crystal & space group & case & theory & remark & result \\
\hline
Hf2AgGa3 & Fmmm & - & ML-r2SCAN meta-GGA & - & plasma frequency 3.5 eV \\
ScAl3O6 & R3 & interstitial Cu & an ML model of the study of a defect (r2SCAN, against HSE06's band edges) & further charges may be stable & ΔE_f of the defect at midgap under optimal growth conditions for its formation 4.8 eV \\
AgV₄O₁₀(1 0 0) & Amm2, no. 38 & - & ML-r2SCAN meta-GGA & - & DFT-r2SCAN OOH adsorption energy 4.1 eV \\
CaMgSe₂ & R3m, no. 160 & Se vacancy diffusion, ion charge: -2, path: the easiest & ML-HSE06 on a learned potential's paths & - & activation barrier for hopping 1.1 eV \\
Cd₁₅TaO₈Te₈ & P1, no. 1 & - & ML-HSE06 hybrid DFT & - & predicted band gap 0.0 eV \\
ReSi/diamond(001) interface & - & - & ML-r2SCAN with HSE06 band edges & this method failed a lab check & n-type barrier height 4.6 eV \\
RbDyS₂ & R3̄m, no. 166 & Zr-for-Dy substitution & ML-HSE06 hybrid DFT & further charges may be stable; 4f levels left out & (0/+) thermodynamic transition level above the valence band edge 2.6 eV \\
Bi₄CrAl₃S₁₂ & R3c, no. 161 & - & ML-r2SCAN+U & - & bulk modulus B_0 52 GPa \\